Machine-learning estimates, not calculations

With ML-r²SCAN+rVV10, we obtain for a hexagonal Mg(0001)/monoclinic CaGa4O7(100) stack (remark: this method failed a lab check: work of separation) a separation work of 1.8 J m-2.
Calculations on a cubic CuI(100)/trigonal BaZnO2(10-12) stack with ML-r²SCAN+rVV10 yield a separation work of 0.8 J m-2.
With ML-r²SCAN+rVV10, we obtain for the GaN(11−20)–Zn(0001) interface (remark: this method failed its lab check) an ideal work of separation (W_sep) of 1.3 J m-2.
Calculations on a face-centered cubic Pb(100)/tetragonal WSi2(101) stack with ML-r²SCAN+rVV10 yield a separation work of 1.4 J m-2.
With ML-r²SCAN+rVV10, we obtain for a cubic BaNbO3(100)/hexagonal AlB2(0001) stack a separation work of 2.4 J m-2.
Calculations on a cubic Mg2Si(110)/chalcopyrite-type ZnSnSb2(110) stack with ML-r²SCAN+rVV10 yield a separation work of 1.5 J m-2.
Calculations on an orthorhombic ScSi(001)/tetragonal Ir3Si(110) stack with ML-r²SCAN+rVV10 yield a separation work of 5 J m-2.
With ML-r²SCAN+rVV10, we obtain for Pm-3m TbHg(110) on P-6m2 MoP(10-11) a separation work of 3 J m-2.
With ML-r²SCAN+rVV10, we obtain for a cubic MgAu(110)/cubic V3Si(110) stack a separation work of 3 J m-2.
With ML-r²SCAN+rVV10, we obtain for a cubic BAs(111)B/rhombohedral RbTmO2(0001) stack a separation work of 0.5 J m-2.
With ML-r²SCAN+rVV10, we obtain for a hexagonal TaSi2(0001)/full-Heusler Co2MnAl(111) stack a separation work of 4.7 J m-2.
Calculations on a cubic SrSe(100)/tetragonal CaHI(001) stack with ML-r²SCAN+rVV10 yield a separation work of 0.2 J m-2.